Surrogate-model predictions (not calculations).

Calculations on Y$_4$IrGa$_3$ [Pmm2, no. 25] with ML-r2SCAN yield a cohesion energy calculated with SO coupling of 4.65 eV/atom.
With ML-r2SCAN+rVV10, we obtain for Y6Fe2GeTe3 [C2/m] a cohesion energy calculated with SO coupling of 4.81 eV/atom.
With ML-r2SCAN+rVV10, we obtain for AgBiTeS [P6$_3$mc, no. 186] a cohesion energy calculated with SO coupling of 2.75 eV/atom.
Calculations on Rb2InBr5 [P21/m] with ML-r2SCAN+rVV10 yield a cohesion energy calculated with SO coupling of 2.85 eV/atom.